A fitted model's guesses for real and hypothetical materials (not calculations).

monoclinic CsFrSiTeSeS in C2/m, No. 12
functional: ML-r²SCAN with spin–orbit coupling
valence spin splitting: 0.00 meV

tetragonal Ca2Sn3S4O in P42/m, No. 84
functional: ML-r²SCAN with spin–orbit coupling
valence spin splitting: 0.00 meV

rhombohedral Sr2Ca(AlO3)2 in R-3m, No. 166
functional: ML-r²SCAN with spin–orbit coupling
valence spin splitting: 0.00 meV

triclinic Hg26H36N4S8Mg in P-1, No. 2
functional: ML-r²SCAN with spin–orbit coupling
valence spin splitting: 0.00 meV

CsH3Se2 in Pmc21
functional: ML-r²SCAN with spin–orbit coupling
valence spin splitting: 1.01 meV

tetragonal CePaSbN2 in I4mm, No. 107
functional: ML-r²SCAN with spin–orbit coupling
valence spin splitting: 8.57 meV

orthorhombic MgCd3O4 in Pmmm, No. 47
functional: ML-r²SCAN with spin–orbit coupling
valence spin splitting: 0.00 meV

rhombohedral KSbTeSe in R-3c, No. 167
functional: ML-r²SCAN with spin–orbit coupling
valence spin splitting: 0.00 meV